Q: What does ML-r2SCAN give for Nb6ScMgY2O2 (P4/mmm)?
A: The bulk modulus B is 123 GPa.

Task: estimate the ML-r2SCAN result for Cu6LuO8 (Pm-3).
Answer: bulk modulus B 171 GPa

Q: What does ML-r2SCAN give for HfThO4 (C2/c)?
A: The bulk modulus B is 182 GPa.

Task: estimate the ML-r2SCAN result for Mg8CuZn4 (I4/m).
Answer: bulk modulus B 54 GPa

Task: estimate the ML-r2SCAN result for PdHf2Si2 (C2/m).
Answer: bulk modulus B 171 GPa

Q: What does ML-r2SCAN give for B6AsP5 (C222)?
A: The bulk modulus B is 169 GPa.

Task: estimate the ML-r²SCAN+rVV10 result for BiZn3CdAs7 (P21).
Answer: bulk modulus B 58 GPa

Task: estimate the ML-r2SCAN result for Pt4MoAs (P3).
Answer: bulk modulus B 222 GPa